Neural-network predictions

## amorphous Ta₂O₅-Bi₂O₃-GeO₂-TiO₂ (25.8 mol% GeO₂, 15.3 mol% Bi₂O₃ and 12.9 mol% TiO₂, balance Ta₂O₅)
ML-r2SCAN+rVV10 results
remark: a learned potential made the glass
formation energy: -2.61 eV/atom